CaHfN2 [P4/nmm], interstitial N by ML-r2SCAN with HSE06 band edges (remark: further charges may be stable) => (+/0) thermodynamic transition level above the valence band edge 0.84 eV
zinc oxide (ZnO) [P6_3mc, no. 186], S-on-O substitution by ML-r2SCAN with HSE06 band edges (remark: further charges may be stable) => (+/0) thermodynamic transition level above the valence band edge 0.35 eV
Ti3Ge7O20 [Cmmm, no. 65], Al-on-Ti substitution by ML-r2SCAN with HSE06 band edges (remark: further charges may be stable) => (+/0) thermodynamic transition level above the valence band edge 0.24 eV
β-silver aluminate, F-on-O substitution by ML-HSE (remark: further charges may be stable) => (+/0) thermodynamic transition level above the valence band edge 2.36 eV
magnesium germanide (Mg2Ge) [Fm-3m, no. 225], interstitial Cu atom by ML-r2SCAN with HSE06 band edges (remark: further charges may be stable) => (+/0) thermodynamic transition level above the valence band edge 0.47 eV
CuNpTe2 [P2_1/c, no. 14], Pr-on-Cu substitution by ML-r2SCAN+rVV10 with HSE06 band edges (remark: further charges may be stable; 4f levels left out) => (+/0) thermodynamic transition level above the valence band edge 0.96 eV
perovskite lanthanum rhodate, interstitial H atom by ML-DD-RSH-CAM (remark: further charges may be stable) => (+/0) thermodynamic transition level above the valence band edge 1.96 eV
AgZn2GaO4 [I-42m, no. 121], F-on-O substitution by ML-r2SCAN with HSE06 band edges (remark: further charges may be stable) => (+/0) thermodynamic transition level above the valence band edge 1.61 eV
InGaP2 [R3m, no. 160], Si-on-Ga substitution by ML-HSE (remark: further charges may be stable) => (+/0) thermodynamic transition level above the valence band edge 1.50 eV
CdSiSb2 [I-42d], P on Si's site by ML-HSE (remark: further charges may be stable) => (+/0) thermodynamic transition level above the valence band edge 0.76 eV
Al2(CN2)3 [R-3c, no. 167], Nd-on-Al substitution by ML-r2SCAN with HSE06 band edges (remark: further charges may be stable; 4f levels left out) => (+/0) thermodynamic transition level above the valence band edge 0.54 eV
zinc sulfide (ZnS) [P6_3mc, no. 186], S-on-Zn antisite by ML-DD-RSH-CAM (remark: further charges may be stable) => (+/0) thermodynamic transition level above the valence band edge 1.12 eV
CuInSiS4 [I-4, no. 82], Ho-on-Cu substitution by ML-HSE (remark: further charges may be stable; 4f levels left out) => (+/0) thermodynamic transition level above the valence band edge 1.92 eV
tristrontium tungstate (Sr3WO6) [R-3, no. 148], N-on-O substitution by ML-r2SCAN with HSE06 band edges (remark: further charges may be stable) => (+/0) thermodynamic transition level above the valence band edge 1.64 eV
Rb2AgPS4 [P-1, no. 2], P-on-Rb antisite by ML-HSE (remark: further charges may be stable) => (+/0) thermodynamic transition level above the valence band edge 0.78 eV
scandium disilicate (Sc2Si2O7) [C2/m, no. 12], Mg-on-Sc substitution by ML-r2SCAN with HSE06 band edges (remark: further charges may be stable) => (+/0) thermodynamic transition level above the valence band edge 0.36 eV
Y2MgZnTe5 [Cmc2_1, no. 36], vacancy on the Te sublattice by ML-DD-RSH-CAM (remark: further charges may be stable) => (+/0) thermodynamic transition level above the valence band edge 1.29 eV
InAlP2 [I-42d], P on Al's site by ML-r2SCAN with HSE06 band edges (remark: further charges may be stable) => (+/0) thermodynamic transition level above the valence band edge 1.42 eV
silicon arsenide (SiAs) [C2/m, no. 12], vacancy on the As sublattice by ML-DD-RSH-CAM (remark: further charges may be stable) => (+/0) thermodynamic transition level above the valence band edge 0.23 eV
YScO2Se [P2_1/m, no. 11], Zr-on-Y substitution by ML-HSE (remark: further charges may be stable) => (+/0) thermodynamic transition level above the valence band edge 2.74 eV
Sr2SiS4 [Pnma, no. 62], interstitial Si by ML-DD-RSH-CAM (remark: further charges may be stable) => (+/0) thermodynamic transition level above the valence band edge 2.68 eV
Er2O2Te [C2/c, no. 15], vacancy on the Er sublattice by ML-HSE (remark: further charges may be stable; 4f levels left out) => (+/0) thermodynamic transition level above the valence band edge 0.01 eV
BaMgTe2 [Pnma, no. 62], Mg-on-Te antisite by ML-HSE (remark: further charges may be stable) => (+/0) thermodynamic transition level above the valence band edge 1.54 eV
Sr4CdO5 [R-3m, no. 166], Sr-on-Cd antisite by ML-HSE (remark: further charges may be stable) => (+/0) thermodynamic transition level above the valence band edge 0.30 eV